Output of a DFT surrogate for real and hypothetical materials (not simulated directly)

We ran ML-r²SCAN on AlFeLa3O7 [P6_3] and found that its valence-band hole effective mass within the ab plane is 25.5 mₑ.
We ran ML-r²SCAN on HfO6TeZn [P-31c] and found that its valence-band hole effective mass within the ab plane is 7.2 mₑ.
We ran ML-r²SCAN on Be2MgO5Sn [I-4m2] and found that its valence-band hole effective mass within the ab plane is 2.23 mₑ.
We ran ML-r²SCAN on ClH2N3Sr6 [P-3m1] and found that its valence-band hole effective mass within the ab plane is 12.8 mₑ.
When O27Pr2S3Te6V6 [P-3m1] is calculated with ML-r²SCAN, the valence-band hole effective mass within the ab plane is 8.6 mₑ.
We ran ML-r2SCAN+rVV10 on Ag2BaSe4Si [I-42m] and found that its valence-band hole effective mass within the ab plane is 0.34 mₑ.
We ran ML-r²SCAN on BeH2 (beryllium dihydride) [P4_2/mnm] and found that its valence-band hole effective mass within the ab plane is 1.02 mₑ.
We ran ML-r²SCAN on Ca5(AsO4)3F [P63/m] and found that its valence-band hole effective mass within the ab plane is 15.1 mₑ.
When FeCrWO6 [P42nm] is calculated with ML-r2SCAN+U, the valence-band hole effective mass within the ab plane is 4.9 mₑ.
We ran ML-r2SCAN+rVV10 on Na2BaPbI6 [R3] and found that its valence-band hole effective mass within the ab plane is 4.0 mₑ.
When CsPuTeO6 [P312] is calculated with ML-r²SCAN, the valence-band hole effective mass within the ab plane is 8.8 mₑ.
We ran ML-r2SCAN+rVV10 on K3AtCl2 [P-3m1] and found that its valence-band hole effective mass within the ab plane is 1.33 mₑ.
When F2MgO6Se2 [P-3] is calculated with ML-r2SCAN+rVV10, the valence-band hole effective mass within the ab plane is 7.6 mₑ.
When Pb3(AsO4)2 (trilead diarsenate) [R-3m] is calculated with ML-r²SCAN, the valence-band hole effective mass within the ab plane is 2.16 mₑ.
We ran ML-r2SCAN+U on Ge2NiO6Zn [P4_2/m] and found that its valence-band hole effective mass within the ab plane is 7.2 mₑ.
We ran ML-r2SCAN+rVV10 on AsCoK [P3_1] and found that its valence-band hole effective mass within the ab plane is 3.8 mₑ.
We ran ML-r2SCAN+rVV10 on NaSe4Tl2V [I-42m] and found that its valence-band hole effective mass within the ab plane is 0.77 mₑ.
We ran ML-r²SCAN on CuOsF6 [R-3] and found that its valence-band hole effective mass within the ab plane is 5.3 mₑ.
When EuPdF6 [R-3] is calculated with ML-r²SCAN, the valence-band hole effective mass within the ab plane is 7.9 mₑ.
We ran ML-r2SCAN+rVV10 on Rb5Cl4Br [I4/mmm] and found that its valence-band hole effective mass within the ab plane is 2.62 mₑ.
When LiNaNb2Te4 [P-3m1] is calculated with ML-r²SCAN, the valence-band hole effective mass within the ab plane is 0.83 mₑ.
When CuDy3GeO7 [P6_3] is calculated with ML-r²SCAN, the valence-band hole effective mass within the ab plane is 3.8 mₑ.
When ScH2I [R-3m] is calculated with ML-r2SCAN+rVV10, the valence-band hole effective mass within the ab plane is 0.142 mₑ.
When Cs3ZnH5 [I4/mcm] is calculated with ML-r²SCAN, the valence-band hole effective mass within the ab plane is 0.85 mₑ.
We ran ML-r2SCAN+rVV10 on K3AuSe2 [R-3c] and found that its valence-band hole effective mass within the ab plane is 8.7 mₑ.
When Mg2Ge4Pt2Se7F14 [R-3] is calculated with ML-r²SCAN, the valence-band hole effective mass within the ab plane is 4.4 mₑ.
When KLiO3Zn2 [P4_2/mnm] is calculated with ML-r²SCAN, the valence-band hole effective mass within the ab plane is 3.2 mₑ.
We ran ML-r²SCAN on Ca2ZnN2 [I4/mmm] and found that its valence-band hole effective mass within the ab plane is 0.68 mₑ.
We ran ML-r2SCAN+rVV10 on BeCa2Sb2 [P-3m1] and found that its valence-band hole effective mass within the ab plane is 0.49 mₑ.
We ran ML-r2SCAN+U on NaCr2HfO8 [I-4m2] and found that its valence-band hole effective mass within the ab plane is 6.6 mₑ.
We ran ML-r2SCAN+rVV10 on I6Na2Zr [R-3] and found that its valence-band hole effective mass within the ab plane is 1.94 mₑ.
When C2H5N5 [P3_1] is calculated with ML-r2SCAN+rVV10, the valence-band hole effective mass within the ab plane is 15.1 mₑ.